ML-r²SCAN gives orthorhombic Zn3Cu8Ni4Rh3 [Pna21, #33] a bulk resistivity at room temperature of 13 μΩ-cm.
ML-RPBE predicts that the (110) surface of FeRh3Al2 [P4/mmm] has an E_vac − EF of 4.7 eV.
ML-r²SCAN gives HfZrCu2 [Im-3m] an E_form of -0.1 eV per atom.
ML-r²SCAN+rVV10 predicts that triclinic MgGa2Te2Se2 [P1, #1] (evaluated at temperature T = 300 K) has an isotope-pure lattice thermal conductivity (LTC) of 6 W/mK.
ML-r²SCAN+rVV10 gives Fm-3m PbSe(110) on P21/c GeS2(001) (remark: this method failed a lab check) a work of interfacial separation of 0.2 J/m2.
ML-r²SCAN gives Au and Ta on each other's sites in orthorhombic TaAu2 [Pnma, #62] (charge: 0) a swap energy ΔE_swap for two nearby atoms of 1.7 eV.
ML-r²SCAN with HSE06's shift predicts that amorphous Si49P28Al15Mg8 oxide (remark: a learned potential made the glass; this method failed a lab check) has a predicted Eg (Tauc) of 7.3 eV.
ML-r²SCAN gives Al5As3S3 [P2/m] an effective mass (holes) of 0.8 m0.
ML-r²SCAN predicts that AuZr deposited on a-Al2O3, with 4.5 O/nm² at the interface (remark: a learned potential made the glass; this method failed a lab check) has a Φm,eff of 4.1 eV.
ML-r²SCAN+rVV10 gives glassy C72Sc19Si9 (density 1.862 g/cm³) (remark: a learned potential made the glass) a formation energy relative to the pure elements of 0.1 eV per atom.
ML-r²SCAN+rVV10 with HSE06 band edges predicts that a film of Mo5Ge3(100) on Ag2ZnSiS4(010) (remark: this method failed a lab check) has a barrier height ΦBn of 1.3 eV.
ML-r²SCAN predicts that Sr2Sn [I4mm] (at 300 K) has an isotope-pure lattice thermal conductivity (LTC) of 1.1 W/mK.
ML-HSE06 with spin-orbit coupling where it matters, over all directions gives LiBiOS [Pca21] an average electron effective mass of 0.3 m0.
ML-r²SCAN gives glassy Ga25Sb13Se35Te27 (remark: a learned potential made the glass) a dielectric constant κ (static) of 20.
ML-r²SCAN gives a (132)-oriented surface of orthorhombic Zr3SnN [Cmcm, #63] an E_vac − EF of 3.6 eV.
ML-DD-RSH-CAM gives a missing S atom in monoclinic Rb3SmP2S8 [P21, #4] (remark: further charges may be stable; 4f levels left out) a (0/-) charge transition level above the VBM of 3.7 eV.
ML-r²SCAN predicts that the (100) surface of La3MoAs5 [P4bm] has an E_vac − EF of 3.5 eV.
ML-r²SCAN+rVV10 gives triclinic Rb3Ca2NpO6 [P-1, #2] an average electron effective mass of 17 m0.
ML-r²SCAN gives crystalline Nb3TaN4 deposited on a-Al2O3 (remark: a learned potential made the glass) an unrelaxed Wad of 1.0 J/m2.
ML-HSE06 predicts that tetragonal Ca2FeInPO3 [P4/nmm, #129] has an effective mass (holes) of 0.7 m0.
ML-r²SCAN gives a neutral missing Ag atom in triclinic AgMg2GaS4 [P1, #1] (Ag-rich limit) a ΔEf of 1.6 eV.
ML-r²SCAN predicts that the (201) surface of Cu2BeS3 [P-4m2] has a surface energy σ of 0.6 J/m2.
ML-r²SCAN predicts that tetragonal RbAl3Ga3Pb2I17 [I4/mcm, #140] has a B0 of 10 GPa.
ML-r²SCAN+rVV10 with HSE06 band edges predicts that Br on Se's site in AgScP2Se6 [P-31c] (remark: further charges may be stable) has a (+/0) charge transition level above the VBM of 1.0 eV.